Machine-learning estimates, not calculations

We ran ML-predicted r²SCAN+rVV10 on TmNiSb(110)/Ba2CaWO6(112) and found that its work of separation is 1.75 J m⁻².

When AuZn(110)/NiSi2(111) is calculated with ML-predicted r²SCAN+rVV10, the work of separation is 2.21 J m⁻².